Estimated by a model fitted to DFT

Within estimated r2SCAN+rVV10, I4/mcm Mo2B(211) covered by P42/mnm Ti2N(210) is found to have a work of separation of 4.28 J/m².
P63/mmc BN(0001) covered by P4/mmm BaNb4O6(001) was studied in estimated r2SCAN+rVV10 (remark: this method failed a lab check: work of separation), where its work of separation equals 0.57 J/m².
R-3m Bi2Te3(0001) covered by Fm-3m Cu(110) was studied in estimated r2SCAN+rVV10 (remark: this method failed a lab check: work of separation), where its work of separation equals 1.11 J/m².
Within estimated r2SCAN+rVV10, F-43m SiC(100) covered by Fm-3m TaC(100) (remark: this method failed a lab check: work of separation) is found to have a work of separation of 3.52 J/m².
TiAl(101)/Ta-terminated TaB2(0001) (aluminium diboride structure) was studied in estimated r2SCAN+rVV10 (remark: this method has passed no lab check, and failed one on pairs that react), where its work of separation equals 4.6 J/m².
Within estimated r2SCAN+rVV10, R-3m KTbS2(10-14) covered by I-42d CuAlTe2(110) is found to have a work of separation of 0.53 J/m².
Pnma PdGe(011) covered by P6/mmm TaB2(0001) was studied in estimated r2SCAN+rVV10, where its work of separation equals 3.42 J/m².
Within estimated r2SCAN+rVV10, I41/amd ZrSiO4(110) covered by P63/mmc Hf(10-10) (remark: this method failed a lab check: work of separation) is found to have a work of separation of 1.97 J/m².